Machine-learning estimates, not calculations

the Ca4Al6O13(100)/tetragonal BaTiO3(100) interface was studied in estimated r2SCAN+rVV10, where its work of separation (WoS) equals 1.51 J/m^2. Within estimated r2SCAN+rVV10, the OsSb2(110)/NiF2(110) interface is found to have a work of separation (WoS) of 0.63 J/m^2. F-43m GaSb(110) on F-43m ScNiBi(110) was studied in estimated r2SCAN+rVV10, where its work of separation (WoS) equals 1.95 J/m^2. Within estimated r2SCAN+rVV10, the Tm(0001)/SnTe(110) interface (remark: this method failed a lab check: work of separation) is found to have a work of separation (WoS) of 2.18 J/m^2. the Ag(111)/Lu(10-10) interface was studied in estimated r2SCAN+rVV10, where its work of separation (WoS) equals 2.65 J/m^2. I4/mcm Hf2Ge(211) on Pnma MoGe2(100) was studied in estimated r2SCAN+rVV10, where its work of separation (WoS) equals 3.38 J/m^2. Within estimated r2SCAN+rVV10, the ZrPtGe(100)/CoAsS(100) interface (remark: this method failed a lab check: work of separation) is found to have a work of separation (WoS) of 3.11 J/m^2. the fcc Co(100)/Pd4S(110) interface was studied in estimated r2SCAN+rVV10, where its work of separation (WoS) equals 3.5 J/m^2.